All values below are estimates from a machine-learned model of what the named method would give, not calculations or measurements. Some random noise has been added.

For SnO2-ended BaSnO3(001) (cubic perovskite structure) coated with Tl(0001), with 1/3 ML of F at the boundary (remark: not checked against measurements), we find the ML-predicted r2SCAN film-substrate work of separation (including relaxation, with the impurity remaining on the surface where it is more stable) to be 1.34 J/m².
The ML-predicted r2SCAN data give the relaxed interfacial work of separation for an overlayer of Au(001) on bixbyite-type In2O3(110) with a sheet density of 1.1e15 Mg atoms per cm² at the buried interface (remark: not checked against measurements) as 1.8 J/m2.
As for an interface holding N at a coverage of 1 ML between Mo(110) and Ni2Si(100) (Co2Si structure) (remark: this method has passed no lab check, and failed one on pairs that react), the relaxed interfacial work of separation with ML-predicted r2SCAN+rVV10 comes out at 1.7 J/m².
The work of separation (relaxed, with the impurity staying on whichever surface gives the lower energy) for BaWO4(001) (scheelite structure) coated with Au(111), with C impurities at 9.5e14 cm⁻² at the boundary (remark: this method failed a lab check: a work of adhesion's change between two substrates), according to ML-predicted r2SCAN+rVV10, is 0.5 J/m².
Evaluating the relaxed adhesion energy (work per area to split the interface, minimized over which surface keeps the impurity) for Re(0001)/zircon-type YVO4(100) with Cl at an areal density of 7.9 nm^-2 between film and substrate (remark: not checked against measurements) with ML-predicted r2SCAN gives about 0.0 J/m2.
The predicted relaxed work of separation for a film of Os(0001) on delafossite-type PdCoO2(01-12) with a sheet density of 5.8e14 Mn atoms per cm² at the interface (remark: not checked against measurements), using ML-predicted r2SCAN, is 1.8 J/m2.
For the relaxed film-substrate work of separation for an overlayer of Cu(001) on polar orthorhombic hafnia-type HfO2(110) with Ti at a dose of 6.8e14 cm^-2 at the buried interface (remark: not checked against measurements), the ML-predicted r2SCAN value is 2.60 J/m2.
Note that the ML-predicted r2SCAN+rVV10 relaxed work of separation (cost per unit area of detaching the film, with the impurity on the more favourable face) for the Pd(111)/olivine-type BeAl2O4(100) junction incorporating 5.5 atoms/nm² of Cl (remark: this method failed a lab check: a work of adhesion's change between two substrates) is about 1.0 J/m2.
ML-predicted r2SCAN | Ce(001) deposited over S at an areal density of 6.7 nm^-2 on Ta2C(01-11) (anti-CdI2 structure) (remark: not checked against measurements) | separation energy per unit area (after relaxation, impurity kept on the side that minimizes the energy) | 1.78 J/m²
The table lists the ML-predicted r2SCAN work of separation after relaxation for the Bi(0001)/MnP-type NiSi(111) stack with 4.4 atoms/nm² of O between the layers (remark: not checked against measurements) as about 0.3 J/m2.
When the interface between Ag(111) and N-ended Ta2N(-12-11) (ε-Fe2N structure) containing O at 12.7 atoms per nm² (remark: not checked against measurements) is treated with ML-predicted r2SCAN, the relaxed film-substrate work of separation is 0.6 J/m2.
For Nb(110) on anti-CdI2-type Ta2C(0001) with F at 0.32 monolayer coverage trapped beneath the film (remark: not checked against measurements), we find the ML-predicted r2SCAN relaxed separation work to be about 3.1 J/m².
Our ML-predicted r2SCAN+rVV10 estimate of the relaxed work of adhesion for Pt(111) in contact with fluorite-type CaF2(111) across an interface containing a sheet density of 1.2e15 O atoms per cm² (remark: this method failed a lab check: a work of adhesion's change between two substrates) is 0.60 J/m2.
Applied to a layer of Al(111) on a substrate of rock salt-type HfC(110) with F at 0.46 monolayer coverage sandwiched between them (remark: not checked against measurements), ML-predicted r2SCAN gives the work of separation (relaxed separated slabs minus the joined interface, per unit area, with the impurity on its preferred side) as 2.33 J/m2.
Result for the Pb(001)-on-calcium hexaboride-type LaB6(111) interface carrying F at a coverage of 1.25 ML (remark: this method has passed no lab check, and failed one on pairs that react), ML-predicted r2SCAN+rVV10 level, work of adhesion (energy per area to part the interface into relaxed surfaces, leaving the impurity where the energy is lower): 0.5 J/m2.
Entry for the Cu(001)/baddeleyite-type ZrO2(-111) stack with 4.5 atoms/nm² of B between the layers (remark: not checked against measurements): ML-predicted r2SCAN work of separation after relaxation = about 1.1 J/m2.
For the Rh(111)/ZnO(10-10) (wurtzite structure) interface after the addition of S impurities at 9.9e14 cm⁻² (remark: not checked against measurements), the relaxed separation energy per unit area expected from ML-predicted r2SCAN is 0.30 J/m2.
The short answer is that the ML-predicted r2SCAN+rVV10 relaxed work of adhesion for the Rh(001)/LaAlO3(10-10) (rhombohedral perovskite structure) interface after the addition of Cl at a coverage of 0.60 ML (remark: this method failed a lab check: a work of adhesion's change between two substrates) is about 0.59 J/m².
